Surrogate-model predictions

## alpha-quartz silicon(IV) oxide, (Ba_Si + P_Si) complex
ML-hybrid DFT (HSE06) results
remark: shallow levels aren't counted
E(2+/+) - E_VBM: 0.64 eV

## wurtzite ZnO (P63mc), La on Zn's site next to Ta on Zn's site
surrogate hybrid DFT (HSE06) results
remark: shallow levels aren't counted
E(2+/+) - E_VBM: 2.42 eV

## monoclinic InGaZnO4 (indium gallium zinc oxide) (P2/m, #10), (As_Ga + Si_Zn) complex, an ordered alloy
ML-predicted hybrid DFT (HSE06) results
remark: shallow levels aren't counted
E(4+/2+) - E_VBM: 2.03 eV

## diamond (carbon), (Si_C + Te_C) complex
estimated hybrid DFT (HSE06) results
binding energy (isolated defects minus complex) for (Si_C-Te_C)⁺ formed from Si_C⁰ + Te_C⁺: -1.08 eV

## wurtzite gallium mononitride (P6_3mc, #186), (Sb_Ga + F_i) complex
ML-hybrid DFT (HSE06) results
binding energy (isolated defects minus complex) for neutral defects: 3.58 eV

## alpha-quartz germanium oxide, (N_O + Na_i) complex
ML-estimated hybrid DFT (HSE06) results
remark: shallow levels aren't counted
E(+/0) - E_VBM: 2.43 eV

## zincblende gallium monophosphide (F-43m, #216), (Cu_Ga + S_P) complex
ML-hybrid DFT (HSE06) results
binding energy (isolated defects minus complex) for neutral defects: 2.79 eV

## α-aluminium oxide, (C_Al + Cl_i) complex
ML-hybrid DFT (HSE06) results
binding energy (isolated defects minus complex) for (C_Al-Cl_i)⁰ formed from C_Al⁺ + Cl_i⁻: 3.63 eV

## 2H-tungsten(IV) sulfide (P6_3/mmc, #194), (C_W + Li_i) complex
ML-hybrid DFT (HSE06) results
remark: shallow levels aren't counted
E_CBM - E(0/−): 1.15 eV

## zinc-blende GaAs (F-43m), C on Ga's site next to Zn on Ga's site
estimated hybrid DFT (HSE06) results
binding energy (isolated defects minus complex) for Fermi level at the valence band maximum: 0.41 eV

## α-germanium, (In_Ge + Cr_i) complex
surrogate hybrid DFT (HSE06) results
remark: shallow levels aren't counted
E(+/0) - E_VBM: 0.41 eV

## w-aluminium nitride, (Fe_Al + La_Al) complex
ML-predicted hybrid DFT (HSE06) results
remark: shallow levels aren't counted
E_CBM - E(+/0): 4.81 eV

## zinc-blende CdTe (F-43m), C on Te's site next to I on Te's site
estimated hybrid DFT (HSE06) results
remark: shallow levels aren't counted
E(+/−) - E_VBM: 0.27 eV

## diamond cubic elemental silicon (Fd-3m, #227), (Ag_Si + Pd_Si) complex
ML-estimated hybrid DFT (HSE06) results
binding energy (isolated defects minus complex) for Fermi level in the middle of the gap: 1.58 eV

## monoclinic HfO2 (P21/c), Fe on Hf's site next to interstitial Cu
ML-predicted hybrid DFT (HSE06) results
remark: shallow levels aren't counted
E(+/0) - E_VBM: 2.58 eV

## rutile tin(IV) oxide (P4_2/mnm, #136), (Ta_Sn + Ti_Sn) complex
surrogate hybrid DFT (HSE06) results
binding energy (isolated defects minus complex) for (Ta_Sn-Ti_Sn)²⁺ formed from Ta_Sn⁺ + Ti_Sn⁺: -0.11 eV

## 4H-SiC (P63mc), F on C's site next to Mo on Si's site
ML-estimated hybrid DFT (HSE06) results
binding energy (isolated defects minus complex) for (F_C-Mo_Si)⁰ formed from F_C⁺ + Mo_Si⁻: 1.95 eV

## beta-trisilicon tetranitride, (O_N + S_N) complex
ML-hybrid DFT (HSE06) results
binding energy (isolated defects minus complex) for (O_N-S_N)⁰ formed from O_N⁻ + S_N⁺: 1.32 eV

## Y3Al5O12 (Ia-3d), C migration by the interstitial mechanism, garnet, charge -2
ML-estimated DFT (r2SCAN) results
migration barrier: 1.3 eV

## cubic Cu2O (dicopper oxide) (Pn-3m, #224), interstitial Ru (Ru_i) diffusion, cuprite, +2 charge state
ML-estimated DFT (r2SCAN) results
migration barrier: 1.16 eV

## monoclinic HfZrO4 (hafnium zirconate) (Pc, #7), (Al_Zr + Be_Zr) complex, an ordered alloy
ML-hybrid DFT (HSE06) results
binding energy (isolated defects minus complex) for (Al_Zr-Be_Zr)⁺ formed from Al_Zr⁰ + Be_Zr⁺: 1.33 eV

## bixbyite indium sesquioxide, (Ca_In + F_O) complex
surrogate hybrid DFT (HSE06) results
remark: shallow levels aren't counted
E(+/0) - E_VBM: 0.33 eV

## 2H-molybdenum(IV) sulfide (P6_3/mmc, #194), (W_Mo + Fe_i) complex
surrogate hybrid DFT (HSE06) results
binding energy (isolated defects minus complex) for neutral defects: -0.05 eV

## hexagonal lanthanum(III) oxide, (C_La + Fe_i) complex
ML-hybrid DFT (HSE06) results
remark: shallow levels aren't counted
E(4−/5−) - E_VBM: 4.58 eV

## zinc-blende SiGe (F-43m), P on Si's site next to Sn on Si's site, an ordered alloy
ML-predicted hybrid DFT (HSE06) results
binding energy (isolated defects minus complex) for (P_Si-Sn_Si)⁺ formed from P_Si⁺ + Sn_Si⁰: 0.03 eV

## β-gallia, (C_O + Cl_i) complex
ML-predicted hybrid DFT (HSE06) results
binding energy (isolated defects minus complex) for (C_O-Cl_i)³⁺ formed from C_O²⁺ + Cl_i⁺: 1.24 eV

## rutile (titanium(IV) oxide), (C_O + Na_Ti) complex
surrogate hybrid DFT (HSE06) results
remark: shallow levels aren't counted
E(−/2−) - E_VBM: 2.87 eV

## LaAlO3 (R-3c), Be migration by the interstitial mechanism, rhombohedral, charge +2
ML-predicted hybrid DFT (HSE06) results
migration barrier: 1.41 eV

## ZrO2 (P42/nmc), Ge migration by the vacancy mechanism, tetragonal, on Zr's site, paired with a vacancy of Zr, charge -4
ML-DFT (r2SCAN) results
migration barrier: 2.79 eV

## h-boron nitride (P6_3/mmc, #194), Cr interstitial complexed with a vanadium interstitial
ML-estimated hybrid DFT (HSE06) results
remark: shallow levels aren't counted
E(+/0) - E_VBM: 4 eV

## YF3 (Pnma), W migration by the interstitial mechanism, orthorhombic, charge +1
ML-predicted DFT (r2SCAN) results
migration barrier: 1.61 eV

## sphalerite (zinc(II) sulfide), (Ag_Zn + Be_Zn) complex
ML-estimated hybrid DFT (HSE06) results
binding energy (isolated defects minus complex) for (Ag_Zn-Be_Zn)⁺ formed from Ag_Zn⁰ + Be_Zn⁺: 0.3 eV